formula, space group, case, theory, remark, result
Al2Pd, I4/mmm, (101)-oriented surface, ML-DFT-r2SCAN, -, specific surface energy 1.4 J/m^2
PbLuF5, C2/c, "(110)-oriented surface, from the bulk band edges", ML-DFT-HSE06, -, ionization potential 8.5 eV
Al0.5625Ga0.4375As0.8125P0.1875/AlAs0.375Sb0.625 on Al0.75Ga0.25Sb(001), -, -, ML-HSE06 + spin-orbit coupling, this method failed a lab check, VBO (Al0.5625Ga0.4375As0.8125P0.1875 relative to AlAs0.375Sb0.625) 0.0 eV
TaIr/diamond(110) interface, -, -, ML-r2SCAN with HSE06 band edges, this method failed a lab check, electron injection barrier 4.3 eV
gold(100)/1L molybdenum ditelluride junction, -, -, ML-r2SCAN+rVV10 with HSE06 band edges, this method failed a lab check, electron injection barrier 0.7 eV
ordered Si2.25Ge0.75N4, I-4, -, "an ML model of a calculation of effective masses (r2SCAN on HSE06's structure, without spin-orbit coupling)", -, average hole effective mass 2.4 m0
amorphous SiO2/HfO2 with an oxide layer of 75% Tb and 25% Ta, -, -, ML-DFT-r2SCAN, a learned potential made the glass; this method failed a lab check; the HfO2 is largely crystalline, threshold voltage shift -0.29 V
silver(001)/barium fluoride (111) stack, -, -, ML-r2SCAN+rVV10, this method failed a lab check, interface separation energy 0.4 J/m^2
BeAu/6H-SiC(0001) interface, -, -, ML-r2SCAN with HSE06 band edges, this method failed a lab check, electron injection barrier 1.3 eV
Sc3Nb3Te4S2O18, I4/mmm, -, ML-DFT-r2SCAN, -, B0 82 GPa
As4SeS2, P3_112, -, ML-r2SCAN+rVV10, -, CBM effective mass 0.7 m0
NbGa3(001) [I4/mmm] deposited on magnesium selenide (100) [Fm-3m], -, -, ML-r2SCAN+rVV10, this method failed a lab check, work of separation per unit area 0.9 J/m^2
Cd4TeSe3, Pmm2, -, ML-DFT-r2SCAN, -, electronic dielectric permittivity εel (r2SCAN meta-GGA) 6.9
strontium hafnate/KTa0.75Nb0.25O3 on Ba0.5Sr0.5Hf0.75Ti0.25O3(001), -, -, an ML model of a dielectric-dependent hybrid + spin-orbit coupling, this method failed a lab check, CBO (KTa0.75Nb0.25O3 relative to SrHfO3) -2.6 eV
"a-Al–Ta–La–O–N (36.5 at.% Al, 3.4 at.% Ta, 2.5 at.% La, 38.6 at.% O and 19 at.% N)", -, -, ML-DFT-r2SCAN, a learned potential made the glass, estimated bandgap energy with band tails included 2.9 eV
ZrTaCu metallic glass (atomic ratio Zr:Ta:Cu = 79:11:10), -, -, ML-DFT-r2SCAN, a learned potential made the glass, density 7.6 g/cc
BL Hg3AsSe4Br, -, -, ML-r2SCAN+rVV10, this method failed a lab check, separation energy per unit area 0.33 J/m^2
FeMnMo2O8, P-3m1, -, ML-r2SCAN+U, -, hole eff. mass 10 m0
β-Al0.75In0.25GaO3/β-Al1.25In0.25Ga0.5O3 on β-AlGaO3(001), -, -, an ML model of a dielectric-dependent hybrid + spin-orbit coupling, this method failed a lab check, CBO (β-Al1.25In0.25Ga0.5O3 relative to β-Al0.75In0.25GaO3) 0.2 eV
P4mm BaTiO3(100) on P42/mnm SnO2(101), -, -, ML-r2SCAN+rVV10, this method failed a lab check, work of separation per unit area 2.0 J/m^2
strontium hafnate/lanthanum lutetium oxide on K0.5Na0.5TaO3(001), -, -, an ML model of a dielectric-dependent hybrid + spin-orbit coupling, this method failed a lab check, CBO (LaLuO3 relative to SrHfO3) 1.2 eV
Rb2CaUSe4, P2/m, (10-2)-oriented surface, ML-r2SCAN+rVV10, -, ionization potential 3.4 eV
Cr7TaSi16, P4/mmm, (102)-oriented surface, ML-DFT-r2SCAN, -, vacuum work function 4.5 eV
Nb2WSi, Ama2, -, ML-DFT-r2SCAN, -, unscreened plasma frequency 3.0 eV